Machine-learning estimates, not calculations

Q: What does ML-r2SCAN+rVV10 give for TiSi2(111) (Fddd) deposited on cubic RbBr(100) (remark: this method failed a lab check: work of separation)?
A: The work of interfacial separation is 0.3 J m-2.

Task: estimate the ML-r2SCAN+rVV10 result for tetragonal MoSi2(001) deposited on cubic TiRu(111).
Answer: work of interfacial separation 5 J m-2

Task: estimate the ML-r2SCAN+rVV10 result for trigonal Cs2PtC2(10-10) deposited on monoclinic HfZrO4(102) [ferroelectric hafnia (210)].
Answer: work of interfacial separation 0.8 J m-2

Task: estimate the ML-r2SCAN+rVV10 result for CsCl-type TiRe(100) deposited on rhombohedral BiI3(0001) (remark: this method failed a lab check: work of separation).
Answer: work of interfacial separation 1.3 J m-2

Q: What does ML-r2SCAN+rVV10 give for Ca(001) on MoB2(01−12) (rhombohedral MoB2 structure) (remark: this method has passed no lab check, and failed one on pairs that react)?
A: The work of separation (WoS) is 2.4 J m-2.

Q: What does ML-r2SCAN+rVV10 give for hexagonal Sr(10-11) deposited on hexagonal LiPd(0001)?
A: The work of interfacial separation is 2.4 J m-2.

Q: What does ML-r2SCAN+rVV10 give for monoclinic MoO2(10-1) deposited on rutile-type CoF2(101) (remark: this method failed a lab check: work of separation)?
A: The work of interfacial separation is 2.3 J m-2.

Q: What does ML-r2SCAN+rVV10 give for cubic Fe4N(100) deposited on cubic perovskite KMgH3(100) (remark: this method failed a lab check: work of separation)?
A: The work of interfacial separation is 0.5 J m-2.

Task: estimate the ML-r2SCAN+rVV10 result for P-6m2 TaN(10-10) on I4/mmm La2BiO2(103).
Answer: work of interfacial separation 1.2 J m-2

Q: What does ML-r2SCAN+rVV10 give for fcc Cu(110) deposited on monoclinic As2S3(010) (remark: this method failed a lab check: work of separation)?
A: The work of interfacial separation is 1.1 J m-2.

Q: What does ML-r2SCAN+rVV10 give for wolframite-type InNbO4(010) deposited on Nowotny–Juza LiZnN(110)?
A: The work of interfacial separation is 1.4 J m-2.

Task: estimate the ML-r2SCAN+rVV10 result for hexagonal YB2(11-20) deposited on cubic FeNi3(110).
Answer: work of interfacial separation 3.1 J m-2

Task: estimate the ML-r2SCAN+rVV10 result for Fm-3m PbS(100) on Fm-3m LiI(100).
Answer: work of interfacial separation 0.5 J m-2

Q: What does ML-r2SCAN+rVV10 give for P-62m CaP(10-10) on P4/nmm SnO(001)?
A: The work of interfacial separation is 0.6 J m-2.

Q: What does ML-r2SCAN+rVV10 give for Pnma SrHfO3(001) on R-3 CaSnO3(10-14)?
A: The work of interfacial separation is 2.1 J m-2.

Task: estimate the ML-r2SCAN+rVV10 result for orthorhombic ZrPtGe(100) deposited on A15 Nb3Au(110).
Answer: work of interfacial separation 4.4 J m-2